Estimates for ideal, clean interfaces

cubic ZrN(100) grown on cubic ThTe(110) | ML-estimated r²SCAN+rVV10 | W$_{sep}$ 1.44 J/m^2
cubic YPd$_3$(100) grown on cubic LaPt$_2$(111) | ML-estimated r²SCAN+rVV10 | W$_{sep}$ 3.49 J/m^2
I-42m V3S(100) on P42/mnm MgSb2O6(100) | ML-estimated r²SCAN+rVV10 (remark: this method failed a lab check: work of separation) | W$_{sep}$ 4.08 J/m^2
Pm-3m ScPt3(111) on P-62m TaN(11-20) | ML-estimated r²SCAN+rVV10 | W$_{sep}$ 2.32 J/m^2
cubic BaNbO$_3$(100) grown on tetragonal AgLaOS(102) | ML-estimated r²SCAN+rVV10 (remark: this method failed a lab check: work of separation) | W$_{sep}$ 1.58 J/m^2
orthorhombic MoP$_2$(010) grown on hexagonal YCu$_5$(10-10) | ML-estimated r²SCAN+rVV10 | W$_{sep}$ 2.86 J/m^2
cubic ErMg(110) grown on rhombohedral Ni$_3$C(11-23) | ML-estimated r²SCAN+rVV10 | W$_{sep}$ 3.97 J/m^2
cubic Nb(100) grown on cubic BaSnO$_3$(100) | ML-estimated r²SCAN+rVV10 (remark: this method failed a lab check: work of separation) | W$_{sep}$ 2.98 J/m^2
Fd-3m NdMg2(111) on Pm-3m NbO(110) | ML-estimated r²SCAN+rVV10 | W$_{sep}$ 2.18 J/m^2
Pnma NiSi(111) on R-3m CaGa2As2(10-14) | ML-estimated r²SCAN+rVV10 (remark: this method failed a lab check: work of separation) | W$_{sep}$ 1.73 J/m^2
trigonal V$_6$C$_5$(0001) grown on cubic SmRh(110) | ML-estimated r²SCAN+rVV10 | W$_{sep}$ 3.8 J/m^2
Fm-3m YSb(100) on P42/mnm RuO2(100) | ML-estimated r²SCAN+rVV10 | W$_{sep}$ 2.04 J/m^2
rhombohedral Ti$_5$Al$_2$C$_3$(0001) grown on hexagonal WN(0001) | ML-estimated r²SCAN+rVV10 | W$_{sep}$ 6.52 J/m^2
Ba(110)/Al-terminated 211 MAX-type Ti$_2$AlC(0001) | ML-estimated r²SCAN+rVV10 (remark: this method has passed no lab check, and failed one on pairs that react) | W$_{sep}$ 1.49 J/m^2
hexagonal TiSe(10-10) grown on hexagonal YbSi$_2$(11-21) | ML-estimated r²SCAN+rVV10 | W$_{sep}$ 1.22 J/m^2
orthorhombic Sb$_2$S$_3$(100) grown on tetragonal TmOI(001) | ML-estimated r²SCAN+rVV10 | W$_{sep}$ 0.18 J/m^2
W(110)/fluorite-type NiSi$_2$(110) | ML-estimated r²SCAN+rVV10 (remark: this method has passed no lab check, and failed one on pairs that react) | W$_{sep}$ 4.43 J/m^2
Fm-3m ThN(100) on P6/mmm LaGa2(0001) | ML-estimated r²SCAN+rVV10 | W$_{sep}$ 2.06 J/m^2
orthorhombic W$_2$C(010) grown on tetragonal Mo$_3$B$_2$(100) | ML-estimated r²SCAN+rVV10 | W$_{sep}$ 5 J/m^2
hexagonal Mg(0001) grown on cubic YPt$_2$(111) | ML-estimated r²SCAN+rVV10 | W$_{sep}$ 3 J/m^2
Sc(0001)/orthorhombic perovskite-type YAlO$_3$(001) | ML-estimated r²SCAN+rVV10 (remark: this method failed a lab check: a work of adhesion's change between two substrates) | W$_{sep}$ 2.52 J/m^2
cubic SrTl(111) grown on cubic Li(111) | ML-estimated r²SCAN+rVV10 | W$_{sep}$ 1.33 J/m^2
orthorhombic HfSi(110) grown on cubic Cu(111) | ML-estimated r²SCAN+rVV10 | W$_{sep}$ 2.76 J/m^2
rhombohedral Y$_2$C(0001) grown on rhombohedral MgPSe$_3$(0001) | ML-estimated r²SCAN+rVV10 (remark: this method failed a lab check: work of separation) | W$_{sep}$ 2.39 J/m^2
TiSi$_2$(010) [Fddd] grown on cubic CaO(100) | ML-estimated r²SCAN+rVV10 (remark: this method failed a lab check: work of separation) | W$_{sep}$ 0.9 J/m^2
rhombohedral Tl$_2$O(0001) grown on orthorhombic InS(101) | ML-estimated r²SCAN+rVV10 | W$_{sep}$ 0.46 J/m^2
hexagonal TaGe$_2$(10-10) grown on cubic AgSbF$_6$(110) | ML-estimated r²SCAN+rVV10 (remark: this method failed a lab check: work of separation) | W$_{sep}$ 2.72 J/m^2
cubic TbMg(100) grown on cubic YH$_2$(111) | ML-estimated r²SCAN+rVV10 | W$_{sep}$ 1.69 J/m^2
hexagonal La(0001) grown on orthorhombic PtSi(011) | ML-estimated r²SCAN+rVV10 | W$_{sep}$ 3.02 J/m^2
orthorhombic Ru$_5$Si$_3$(110) grown on cubic ScF$_3$(110) | ML-estimated r²SCAN+rVV10 (remark: this method failed a lab check: work of separation) | W$_{sep}$ 0.74 J/m^2
hexagonal ZrTe(10-11) grown on orthorhombic BiGaO$_3$(001) | ML-estimated r²SCAN+rVV10 (remark: this method failed a lab check: work of separation) | W$_{sep}$ 2.17 J/m^2
hexagonal BaAg$_5$(10-10) grown on hexagonal Ti$_2$AlN(10-10) | ML-estimated r²SCAN+rVV10 | W$_{sep}$ 1.5 J/m^2